Task: estimate the ML-r2SCAN with HSE06 band edges result for Zr5Si3 on AlGaN2 (000-1) (remark: this method failed a lab check).
Answer: electron barrier 1.7 eV